- orthorhombic Ta2TeSe2 (Immm): ML-DFT-r2SCAN unscreened plasma frequency 2.77 eV